| Compound | Space group | Case | Functional | Remark | Result |
|---|---|---|---|---|---|
| MgIr2O5 | Cmc21 | - | ML-HSE06 | - | predicted band gap 0.08 eV |
| Li2 Mg23 O24 | No. 10 | - | ML-r2SCAN | - | bulk modulus 160 GPa |
| interface of AlAsP (P fraction 0.5) with GaAs on a (001) Al0.25Ga0.75P substrate | - | - | ML-HSE06 + spin-orbit coupling | this method failed a lab check | hole barrier from the first layer into the second -0.93 eV |
| monolayer HfS2 on Sb(0001) | - | - | ML-r2SCAN+rVV10 with HSE06 band edges | this method failed a lab check | electron barrier 0.24 eV |
| a-P2O5-Nb2O5-Al2O3 (18 mol% Nb2O5 and 18 mol% Al2O3, balance P2O5) | - | - | ML-r2SCAN+rVV10 | a learned potential made the glass | formation energy -2.60 eV/atom |
| ML α-In2Se3 (tetrahedral In down) contacted by Bi (0001) | - | - | ML-r2SCAN+rVV10 | - | unrelaxed work of separation 0.24 J/m² |
| interface of In0.375Ga0.625As0.625P0.375 with AlGaP (Al fraction 0.0625) on a (110) GaP substrate | - | - | ML-HSE06 + spin-orbit coupling | this method failed a lab check | electron barrier from the first layer into the second 0.50 eV |
| Mg1 Se4 Zn3 | No. 121 | Se_{Zn} defect | ML-r2SCAN with HSE06 band edges | further charges may be stable | transition level above valence band (+1/0) 0.68 eV |
| Al7 Sn3 | No. 12 | - | ML-r2SCAN | - | predicted band gap 0.00 eV |
| Ge1 Mn6 Si1 | No. 38 | - | ML-r2SCAN | - | formation energy -0.19 eV per atom |
| Lu2BSbP | Pm | (100) surface | ML-r2SCAN | - | work function 4.34 eV |
| Bi1 Y2 | No. 129 | - | ML-r2SCAN, quasi-harmonic to first order | - | mean linear thermal expansion at 300 K by r2SCAN 12.1 10⁻⁶/K |
| ErTiC | P4/nmm | (100) surface | ML-r2SCAN | - | work function 3.15 eV |
| Al2 Mg1 Si1 Te3 Zn1 | No. 7 | - | ML-r2SCAN | - | electronic permittivity by r2SCAN 7.92 |
| Be1 Ca8 Mn15 P16 | No. 156 | La_{Ca} defect, Δμ at the growth limit of lowest defect ΔH_f | ML-r2SCAN with HSE06 band edges | further charges may be stable | formation energy with Fermi level in mid gap 0.15 eV |
| film of tetragonal BaTiO3 (110) on BaZrO3 (100), fit 2 | - | - | ML-r2SCAN+rVV10 with HSE06 band edges | - | valence offset (film less substrate) -0.30 eV |
| Ag3 Al3 Fe2 | No. 1 | - | ML-r2SCAN | - | shear modulus 42.3 GPa |
| Hg2MoF5 | Imm2 | - | ML-r2SCAN+U | - | plasma frequency 3.65 eV |
| GaN (10-10)/ScRh interface | - | - | ML-r2SCAN | - | interface energy 0.38 J/m² |
| H1 O8 P2 Rb1 Zn2 | No. 2 | C_{O} defect | ML-HSE06 | further charges may be stable | transition level above valence band (0/-1) 3.94 eV |
| Al3 B2 F3 O6 | No. 15 | T/K = 300 | ML-r2SCAN | - | isotopically pure lattice thermal conductivity 13.8 W/(m K) |
| amorphous Y76In14Ti5Si5 oxide | - | - | ML-r2SCAN | a learned potential made the glass | static dielectric constant 18.0 |
| a-SiO2/a-HfO2 heterostructure with a ternary oxide interlayer of 50 cation% B and 50 cation% Bi | - | - | ML-r2SCAN | a learned potential made the glass; this method failed a lab check; the HfO2 is largely crystalline | threshold shift -0.603 V |
| Al1 F1 O3 Te1 | No. 14 | - | ML-HSE06 | - | electronic permittivity 3.39 |
| amorphous Si58Sc42 oxynitride with 28% N | - | - | ML-r2SCAN | a learned potential made the glass | predicted gap with tail states 3.23 eV |
| Cs3 F5 Mg1 | No. 140 | - | ML-r2SCAN | without LO-TO splitting | highest zone-center phonon frequency 567 cm⁻¹ |
| Ge1 P1 Pt4 | No. 123 | - | ML-r2SCAN | - | plasma frequency 6.02 eV |
| Rh(111) on LiGaO2(100) (β-NaFeO2 structure) | - | - | ML-r2SCAN+rVV10 | this method failed a lab check | work of separation 2.05 J/m² |
| S3 Sc2 | No. 70 | (001) face, from the bulk band edges | ML-HSE06 | - | ionization potential 5.94 eV |
| Bi1 Li7 Se2 | No. 71 | T/K = 300 | ML-r2SCAN | - | isotopically pure lattice thermal conductivity 2.26 W/(m K) |
| Cd1 Cu2 O8 V3 | No. 212 | - | ML-HSE06 | - | electronic permittivity 7.38 |
| Al1 O6 Sr3 Ta1 | No. 167 | - | ML-HSE06 | - | hole mass 1.42 m_e |